{"compound": "Co3Ni on a ZrO2 substrate, with 4.5 interfacial O atoms per nm²", "method": "ML-r²SCAN", "remark": "a learned potential made the glass; this method failed a lab check", "effective metal work function [eV]": 4.91}
{"compound": "Ba2P2O7", "space_group": "Pnma", "system": "P on Ba's site, in the growth that favours it most", "method": "ML-r²SCAN with HSE06 band edges", "remark": "further charges may be stable", "defect formation energy at mid-gap [eV]": 2.92}
{"compound": "BaSn0.5Ti0.5O3/BaZr0.25Ti0.75O3 on SrTiO3(001)", "method": "an ML model of a dielectric-dependent hybrid + SOC", "remark": "this method failed a lab check", "VBO (BaSn0.5Ti0.5O3 − BaZr0.25Ti0.75O3) [eV]": -0.28}
{"compound": "In4Sn3O12 (001)/BeO (11-20) junction", "method": "ML-r²SCAN+rVV10 with HSE06 band edges", "VBO (In4Sn3O12 − BeO) [eV]": 0.14}
{"compound": "LiSbS2", "space_group": "Pnma", "system": "(001)-oriented surface", "method": "ML-r²SCAN", "surface energy per unit area [J/m2]": 0.24}
{"compound": "Co48C32K20 metallic glass", "method": "ML-r²SCAN", "remark": "a learned potential made the glass", "density (d) [g/cm^3]": 5.02}
{"compound": "Cr2ZnGe", "space_group": "P63/mmc", "method": "ML-r²SCAN", "bulk modulus K [GPa]": 92}
{"compound": "double-layer TiNBr", "method": "ML-r²SCAN+rVV10", "remark": "this method failed a lab check", "work of adhesion [J/m2]": 0.245}
{"compound": "In0.0625Ga0.9375As0.75P0.25/InxGa1−xAs (x = 0.5625) heterojunction on a (001) GaAs substrate", "method": "ML-HSE06 + SOC", "remark": "this method failed a lab check", "VBO (In0.0625Ga0.9375As0.75P0.25 − In0.5625Ga0.4375As) [eV]": -0.28}
{"compound": "MgO", "space_group": "Fm-3m", "system": "Sc on Mg's site", "method": "ML-PBE0", "remark": "further charges may be stable", "(+/0) level relative to the valence band maximum [eV]": 6.64}
{"compound": "IrAsS", "space_group": "R3m", "system": "(21-31)-oriented surface", "method": "ML-r²SCAN", "valence band maximum below the vacuum level [eV]": 5.14}
{"compound": "Al2Ge2O7", "space_group": "C2/m", "method": "ML-r²SCAN", "low-frequency dielectric constant": 9.8}
{"compound": "Pt(O) alloy at 450 K", "method": "ML-r²SCAN", "free energy change per solute atom on segregation from the bulk to grain boundaries [eV]": -0.57}
{"compound": "ZnSnAs2 (100) deposited on AlN (10-10)", "method": "ML-r²SCAN+rVV10", "remark": "this method failed a lab check", "interfacial work of separation [J/m2]": 1.25}
{"compound": "Pd (100) deposited on AlInAs2 (100) [zincblende (110)]", "method": "ML-r²SCAN+rVV10", "remark": "this method failed a lab check", "interfacial work of separation [J/m2]": 3.02}
{"compound": "amorphous Sb26Ge7Te67", "method": "ML-r²SCAN+rVV10", "remark": "a learned potential made the glass", "E-modulus [GPa]": 21.0}
{"compound": "Ag3NbS4", "space_group": "P-43m", "method": "ML-r²SCAN and r²SCAN+rVV10", "low-frequency dielectric constant": 5.11}
{"compound": "In0.5625Al0.4375As0.4375P0.5625/GaP1−xSbx (x = 0.875) heterojunction on a (001) InP substrate", "method": "ML-HSE06 + SOC", "remark": "this method failed a lab check", "VBO (In0.5625Al0.4375As0.4375P0.5625 − GaP0.125Sb0.875) [eV]": -1.09}
{"compound": "Cu2CoGeSe4", "space_group": "I-4", "method": "ML-HSE06+D3", "heat of formation [eV per atom]": -0.34}
{"compound": "Sc12In3Al", "space_group": "P4/mmm", "system": "(112) surface", "method": "ML-r²SCAN", "work function Φ [eV]": 3.68}
{"compound": "amorphous Si10Sb32Se38Te20", "method": "ML-r²SCAN+rVV10", "remark": "a learned potential made the glass", "E-modulus [GPa]": 17.6}
{"compound": "IrO2 (110) contact to antimonene monolayer", "method": "ML-r²SCAN+rVV10", "Wad (unrelaxed) [J/m2]": 2.43}
{"compound": "amorphous Se70Hf30 oxide", "method": "ML-r²SCAN+rVV10", "remark": "a learned potential made the glass", "formation energy per atom [eV per atom]": -1.85}
{"compound": "β-Al1.5In0.25Ga0.25O3/β-AlGaO3 heterojunction on a (−201) β-Al0.5In0.25Ga1.25O3 substrate", "method": "an ML model of a dielectric-dependent hybrid + SOC", "remark": "this method failed a lab check", "CBO (β-AlGaO3 − β-Al1.5In0.25Ga0.25O3) [eV]": -0.21}
{"compound": "CuSi2BAs4", "space_group": "I-4", "method": "ML-r²SCAN", "high-frequency dielectric constant": 13.7}
{"compound": "RbScGeSe3", "space_group": "P21/m", "system": "neutral V_Ge center, germanium chemical potential at its upper limit", "method": "ML-r²SCAN+rVV10", "E_form [eV]": 1.47}
{"compound": "MgO/AlxGa1−xN (x = 0.6875) heterojunction on a (10−10) Al0.1875Ga0.8125N substrate", "method": "ML-HSE06 + SOC", "remark": "this method failed a lab check", "VBO (MgO − Al0.6875Ga0.3125N) [eV]": -0.34}
{"compound": "Cu8Au2Si", "space_group": "C2/m", "method": "ML-r²SCAN", "heat of formation [eV per atom]": -0.02}
{"compound": "a-Ba0.5Si0.42Sn0.08OxNy (N/(N+O) = 0.14)", "method": "ML-r²SCAN", "remark": "a learned potential made the glass", "static relative permittivity": 12.3}
{"compound": "β-AlInxGa1−xO3 (x = 0.5)/β-AlGaO3 heterojunction on a (001) β-Al0.5Ga1.5O3 substrate", "method": "an ML model of a dielectric-dependent hybrid + SOC", "remark": "this method failed a lab check", "CBO (β-AlGaO3 − β-AlIn0.5Ga0.5O3) [eV]": 0.85}
{"compound": "Zn8TeSe7", "space_group": "F-43m", "system": "Te_Zn–Zn_Te double antisite, charge: 0", "method": "ML-r²SCAN", "ΔE for site exchange of a nearby atom pair [eV]": 5.62}
{"compound": "iridium (Ir)", "space_group": "Fm-3m", "system": "Al at infinite dilution", "method": "ML-r²SCAN", "enthalpy of solution from the pure element [eV]": -1.69}